| Crystal | Symmetry | Functional | Remark | Result |
|---|---|---|---|---|
| amorphous Ga23Sb16Se61 | - | ML-r2SCAN with HSE06's shift | a learned potential made the glass; this method failed a lab check | estimated Tauc band gap 1.60 eV |
| Ag(111)/KTaO3(110) | - | ML-r2SCAN+rVV10 with HSE06 band edges | - | electron barrier height -0.35 eV |
| As2CoNiScZr | R3m, No. 160 | ML-r²SCAN | - | effective mass of electrons 2.05 m_e |
| BeCu3Mg8Se12(011) slab | P1, No. 1 | ML-r²SCAN | - | surface energy γ 0.46 J/m2 |